# Learned estimates of DFT results for possibly hypothetical materials (not first-principles results)

## film of cubic LuNiSb(100) on orthorhombic PbBi2S4(001)
ML-r2SCAN+rVV10 results
remark: this method failed a lab check
work of separation per unit area: 1.59 J/m^2